In place of calculations or measurements, all entries below give a machine-learned model's estimate of what the named method would yield. Some random noise has been added.

For the film-substrate work of separation (including relaxation, with the impurity remaining on the surface where it is more stable) for Al (001) deposited over 0.80 ML of H on TaSi2 (11-21) (C40 structure) (remark: this method has passed no lab check, and failed one on pairs that react), the ML-estimated r²SCAN+rVV10 value is 1.22 J/m^2.
The ML-estimated r2SCAN data give the relaxed work of separation (cost per unit area of detaching the film, with the impurity on the more favourable face) for Sb (0001) bonded to Hf-terminated HfB2 (0001) (aluminium diboride structure) with 9.8 atoms of Si per square nanometre in between (remark: not checked against measurements) as 0.68 J/m^2.
The predicted relaxed separation work for K (110) on LaB6 (111) (calcium hexaboride structure) with Cl impurities at 6.7e14 cm⁻² between them (remark: this method has passed no lab check, and failed one on pairs that react), using ML-estimated r²SCAN+rVV10, is 0.8 J/m^2.
For Rh (111) on TiSi (110) (FeB structure) with F at a coverage of 0.59 ML between them (remark: not checked against measurements), the work of separation (relaxed, with the impurity staying on whichever surface gives the lower energy) expected from ML-estimated r2SCAN is 2.1 J/m^2.
Note that the ML-estimated r2SCAN relaxed work of separation for W (110) on ZrN (001) (rock salt structure) with a sheet density of 1.3e15 N atoms per cm² trapped beneath the film (remark: not checked against measurements) is 2.6 J/m^2.
Density functional theory with ML-estimated r²SCAN+rVV10 puts the relaxed separation energy per unit area for Ni (001) in contact with ZrO2 (100) (polar orthorhombic hafnia structure) across an interface containing S at an areal density of 5.8 nm^-2 (remark: this method failed a lab check: a work of adhesion's change between two substrates) at 0.4 J/m^2.
Checked the ML-estimated r²SCAN+rVV10 impurity-modified work of separation for NiAl (110)/HfO2 (111) (baddeleyite structure) with 0.12 ML of Cr between film and substrate (remark: this method failed a lab check: a work of adhesion's change between two substrates) and got 1.4 J/m^2.
